Estimated by a model fitted to DFT

1. zinc-blende GaP, Mg_Ga–Ti_Ga center: estimated DFT-HSE06 binding energy (positive if they attract) (Mg_Ga(-1) + Ti_Ga(0) → Mg_Ga–Ti_Ga(-1)) 0.07 eV
2. zinc-blende GaAs, Ga_As–Li_Ga center: ML-DFT-HSE06 binding energy (positive if they attract) (Ga_As(0) + Li_Ga(-2) → Ga_As–Li_Ga(-2)) 0.52 eV